Output of a DFT surrogate (not first-principles results)

Pt3AlGeZn (30-2) surface [P2_1/c] by ML-r²SCAN -> work function 4.71 eV
InPdNiMg (11-2) surface [C2] by ML-r²SCAN -> work function 4.27 eV
Zr2CH2 [P-3m1], (10-10) surface by ML-r²SCAN -> work function 3.20 eV
Mo3Cd [Pm-3n], (310) surface by ML-r²SCAN -> work function 4.24 eV